Surrogate-model predictions

Compound	Case	Theory	Remark	Transition level above valence band (+3/+2) [eV]
θ-Al2O3	C occupying one O site and W at a site normally held by Al side by side	ML-predicted HSE06	shallow levels aren't counted	1.25